Predictions of a model fitted to DFT for materials that may not exist.

face-centered cubic Ac(100) on cubic ZnSe(110) by ML-r²SCAN+rVV10 with HSE06 band edges (remark: this method failed a lab check) → electron injection barrier 0.53 eV
A15 W(100) on trigonal La2O3(0001) by ML-r²SCAN+rVV10 with HSE06 band edges (remark: this method failed a lab check) → electron injection barrier 1.59 eV
trigonal Ag2F(10-10) on SiO2(101) (P41212) by ML-r²SCAN+rVV10 with HSE06 band edges (remark: this method failed a lab check) → electron injection barrier 3.62 eV
P4/nmm ZrSiS(001) on P-3m1 CaZn2P2(0001) by ML-r²SCAN+rVV10 with HSE06 band edges (remark: this method failed a lab check) → electron injection barrier 1.50 eV
hexagonal AuSn(10-10) on orthorhombic Cd2GeAs4(100), lattice match 3 by ML-r²SCAN+rVV10 with HSE06 band edges (remark: this method failed a lab check) → electron injection barrier 0.57 eV
cubic LaMg(110) on InSe(0001) (P63/mmc) by ML-r²SCAN+rVV10 with HSE06 band edges (remark: this method failed a lab check) → electron injection barrier 0.66 eV
P63/mmc Ru(10-11) on F-43m AlP(110) by ML-r²SCAN+rVV10 with HSE06 band edges (remark: this method failed a lab check) → electron injection barrier 0.57 eV
orthorhombic CrB(010) on B1 KF(100) by ML-r²SCAN+rVV10 with HSE06 band edges (remark: this method failed a lab check) → electron injection barrier 1.85 eV